{"compound": "monoclinic BiPd2Sr2", "space_group": "C2/c", "system": "(110) slab", "method": "ML-r²SCAN", "surface energy [J/m2]": 0.73}